Surrogate-model predictions

Task: estimate the ML-r2SCAN+rVV10 result for CdGeAs2(101) (I-42d) grown on MgF2(110) (P42/mnm).
Answer: work of separation 0.39 J m⁻²

Q: What does ML-r2SCAN+rVV10 give for CaBr2(110) (Pnnm) grown on Cu2HgGeS4(110) (I-42m)?
A: The work of separation is 0.36 J m⁻².

Task: estimate the ML-r2SCAN+rVV10 result for YSi(111) (Cmcm) grown on ThCu2P2(0001) (P-3m1) (remark: this method failed a lab check: work of separation).
Answer: work of separation 1.71 J m⁻²

Task: estimate the ML-r2SCAN+rVV10 result for NbAs(001) (I41md) grown on Cr(100) (Im-3m).
Answer: work of separation 3.66 J m⁻²

Q: What does ML-r2SCAN+rVV10 give for Sr4As2O(001) (I4/mmm) grown on InTaO4(11-1) (P2/c)?
A: The work of separation is 0.99 J m⁻².

Q: What does ML-r2SCAN+rVV10 give for ScPt(110) (Pm-3m) grown on BaTiO3(110) (P4mm) (remark: this method failed a lab check: work of separation)?
A: The work of separation is 1.93 J m⁻².

Task: estimate the ML-r2SCAN+rVV10 result for the Pd(001)/Si3N4(10−10) (β-silicon nitride structure) interface (remark: this method failed its lab check).
Answer: work of separation 2.58 J m⁻²

Task: estimate the ML-r2SCAN+rVV10 result for Pnma YCuS2(100) on P63cm GdInO3(10-10).
Answer: work of separation 1.27 J m⁻²